Machine-learning estimates, not calculations

## Cmce P(010) on Fm-3m MgSe(100)
surrogate r²SCAN+rVV10 results
work of separation per unit area: 0.31 J m⁻²

## P63/mmc ZrNi3(0001) on P6/mmm YCo5(11-21)
surrogate r²SCAN+rVV10 results
work of separation per unit area: 3.89 J m⁻²

## hexagonal AuSn(10-11) deposited on hexagonal TaB2(10-12)
surrogate r²SCAN+rVV10 results
work of separation per unit area: 2.71 J m⁻²

## δ-Ni2Si(001) deposited on cubic YPd3(111)
surrogate r²SCAN+rVV10 results
work of separation per unit area: 3.5 J m⁻²